Crystal & Method & Remark & Threshold shift [V] \\
\hline
SiO2/HfO2 (amorphous, oxide dipole layer with Gd/Dy = 75/25) & ML-r²SCAN & a learned potential made the glass; this method failed a lab check; the HfO2 is largely crystalline & -0.432 \\
SiO2/HfO2 (amorphous, oxide dipole layer with Ge/Mo = 75/25) & ML-r²SCAN & a learned potential made the glass; this method failed a lab check; the HfO2 is largely crystalline & -0.145 \\
SiO2/HfO2 (amorphous, oxide dipole layer with Yb/Ca = 75/25) & ML-r²SCAN & a learned potential made the glass; this method failed a lab check; the HfO2 is largely crystalline & -0.439 \\
amorphous SiO2/HfO2 with an oxide layer of 50% B and 50% Sr, at 10.9×10¹⁴ cations/cm² & ML-r²SCAN & a learned potential made the glass; this method failed a lab check; the HfO2 is largely crystalline & -0.783 \\
a-SiO2/thallium oxide/a-HfO2 heterostructure & ML-r²SCAN & a learned potential made the glass; this method failed a lab check; the HfO2 is largely crystalline & -1.157 \\
amorphous SiO2/HfO2 with an oxide layer of 50% Sr and 50% V & ML-r²SCAN & a learned potential made the glass; this method failed a lab check; the HfO2 is largely crystalline & -0.622 \\
SiO2/HfO2 (amorphous, oxide dipole layer with Sc/Cs = 75/25) & ML-r²SCAN & a learned potential made the glass; this method failed a lab check; the HfO2 is largely crystalline & -0.625 \\
amorphous SiO2/HfO2 interface with 3.6×10¹⁴ tin atoms per cm² added as an oxide layer & ML-r²SCAN & a learned potential made the glass; this method failed a lab check; the HfO2 is largely crystalline & -0.016 \\
SiO2/HfO2 (amorphous, oxide dipole layer with Po/B = 75/25) & ML-r²SCAN & a learned potential made the glass; this method failed a lab check; the HfO2 is largely crystalline & -0.895 \\
amorphous SiO2/HfO2 with a mixed-oxide dipole layer (50% V, 50% Y, 3.6×10¹⁴ cations/cm²) & ML-r²SCAN & a learned potential made the glass; this method failed a lab check; the HfO2 is largely crystalline & -0.237 \\
SiO2/HfO2 (amorphous, oxide dipole layer with Ag/P = 50/50) & ML-r²SCAN & a learned potential made the glass; this method failed a lab check; the HfO2 is largely crystalline & -0.855 \\
SiO2/HfO2 (amorphous, oxide dipole layer with Ho/Ta = 75/25) & ML-r²SCAN & a learned potential made the glass; this method failed a lab check; the HfO2 is largely crystalline & -0.235 \\